| crystal | space group | functional | zero point energy [meV/atom] |
|---|---|---|---|
| B3 Cd4 Gd1 O10 | No. 8 | ML-DFT (r2SCAN) | 81 |
| Ge2 Rh2 Y1 | No. 64 | ML-DFT (r2SCAN) | 30 |
| Al4 Sc3 | No. 128 | ML-DFT (r2SCAN) | 41 |
| Fr6 Ge3 K3 Li3 O17 Pt2 | No. 2 | ML-DFT (r2SCAN) | 54 |